Rough figures, taken from calculations and perturbed at random

Q: What does approximate HSE06 give for F on O's site next to a vacancy of Ge in argutite (GeO2) (remark: F_O–v_Ge can rearrange into a lower defect)?
A: The thermodynamic -2/-3 level above the valence band is 1.91 eV.

Task: estimate the approximate HSE06 result for a nearest-neighbor pair of niobium replacing a zirconium atom and calcium at a zirconium site in baddeleyite (ZrO2).
Answer: location of ε(-1/-2) above the valence band edge 5.06 eV

Task: estimate the approximate HSE06 result for H at an interstitial site paired with the As vacancy at nearest-neighbour distance in zinc-blende GaAs (space group F-43m) (remark: v_As–H_i(-2) can rearrange into a lower defect; v_As–H_i can rearrange into a lower defect).
Answer: transition level above valence band (0/-2) 0.53 eV

Q: What does approximate HSE06 give for substitutional Zn on the Al site adjacent to one Cl atom in place of a host O atom in α-Al2O3 (space group R-3c)?
A: The +2/+1 level, VBM-referenced is 0.46 eV.

Q: What does approximate HSE06 give for a nearest-neighbor pair of yttrium substituting for titanium and yttrium in place of one titanium atom in anatase TiO2?
A: The transition level above valence band (0/-1) is 0.56 eV.

Q: What does approximate HSE06 give for a S vacancy in cubic ZnS?
A: The position of the -1/-2 level above the VBM is 2.89 eV.

Task: estimate the approximate HSE06 result for a nearest-neighbor pair of a nitrogen interstitial and boron substituting for gallium in wurtzite GaN.
Answer: 0/-1 charge-state transition energy above the VBM 1.84 eV

Task: estimate the approximate HSE06 result for the O vacancy beside substitutional N on the O sublattice in Hf0.5Zr0.5O2 in hafnia's polar orthorhombic form, with Hf and Zr in alternate (001) planes (remark: a level of N_O–v_O may be missing).
Answer: ε(+1/0) − E_V 3.96 eV

Q: What does approximate HSE06 give for a Zr_Sc substitution beside substitutional F on the O sublattice in bixbyite Sc2O3?
A: The transition level above valence band (+1/0) is 4.6 eV.

Task: estimate the approximate HSE06 result for the first-neighbour pair formed by one C atom in place of a host O atom and one S atom in place of a host O atom in monoclinic HfO2 (remark: C_O–S_O(+6) may not be converged; C_O–S_O(+4) may not be converged; a level of C_O–S_O may be missing).
Answer: transition level above valence band (+6/+4) 1.65 eV

Q: What does approximate HSE06 give for the S vacancy paired with the V_S defect at nearest-neighbour distance in 2H-WS2 (remark: v_S–v_S(-2) has its parts in two layers)?
A: The energy of the -1/-2 transition above the valence band top is 1.62 eV.

Q: What does approximate HSE06 give for substitutional Mg on the Si sublattice next to a Cu interstitial in α-quartz SiO2 (space group P3221) (remark: the host may rearrange around Mg_Si–Cu_i(-3); Mg_Si–Cu_i(-3) may not be converged; Mg_Si–Cu_i can rearrange into a lower defect)?
A: The -1/-3 level, VBM-referenced is 7.47 eV.

Task: estimate the approximate HSE06 result for O on C's site next to Si on C's site in 4H-SiC.
Answer: ε(+2/0) − E_V 1.83 eV